Learned estimates of DFT results for known or invented materials.

Ba2 In1 Tb1 Te5 (Cmc2₁), (100) face, from the bulk band edges by ML-HSE06 hybrid DFT (remark: 4f levels left out) => ionization potential 4.94 eV
B4 O9 Sm2 (P4₁22), (101) face, from the bulk band edges by ML-r2SCAN meta-GGA (remark: 4f levels left out) => ionization potential 7.19 eV
zinc diphosphide (ZnP₂) (Pna2₁), (010) face, from the bulk band edges by ML-HSE06 hybrid DFT => ionization potential 5.41 eV
Cs3 Na1 O8 W2 (P3̄m1), (112̄0) face, from the bulk band edges by ML-HSE06 hybrid DFT => ionization potential 7.70 eV
Ca3(YO3)2 (R-3c), (0001) surface, from the bulk band edges by ML-HSE06 hybrid DFT => ionization potential 5.35 eV
Bi1 Ca1 Ga1 O4 (Cmcm), (010) face, from the bulk band edges by ML-HSE06 hybrid DFT => ionization potential 6.27 eV
potassium bifluoride (KHF₂) (R3̄m), (112̄6) face, from the bulk band edges by ML-HSE06 hybrid DFT => ionization potential 9.20 eV
double perovskite Ba₂ErSbO₆, (110) face, from the bulk band edges by ML-HSE06 hybrid DFT (remark: 4f levels left out) => ionization potential 6.98 eV
Ga8 Ge8 O21 S7 (P2₁/c), (102̄) face, from the bulk band edges by ML-HSE06 hybrid DFT => ionization potential 7.95 eV
Li4 Pu1 Sc3 Se8 (R3̄m), (0001) face, from the bulk band edges by ML-HSE06 hybrid DFT => ionization potential 4.18 eV
barium hexafluoroantimonate (BaSb₂F₁₂) (P1̄), (001) face, from the bulk band edges by ML-HSE06 hybrid DFT => ionization potential 12.04 eV
lithium zinc arsenide (LiZnAs) (P4/nmm), (110) face, from the bulk band edges by ML-HSE06 hybrid DFT => ionization potential 4.13 eV
As1 N3 Zr1 (P6₃22), (0001) face, from the bulk band edges by ML-HSE06 hybrid DFT => ionization potential 6.48 eV
C₇H₆CuMo₂Br₄O₇ (P1̄), (011) face, from the bulk band edges by ML-r2SCAN+rVV10 => ionization potential 6.43 eV
As3 Ga2 In1 (P4₁22), (001) face, from the bulk band edges by ML-r2SCAN+rVV10 => ionization potential 4.93 eV
In2SiS3 (P-1), (010) surface, from the bulk band edges by ML-HSE06 hybrid DFT => ionization potential 4.89 eV